Machine-learning estimates, not calculations

With ML-predicted HSE06, we obtain for the Ag_Si-Bi_Si complex in silicon a Fermi-level-dependent binding energy at mid-gap of 0.62 eV.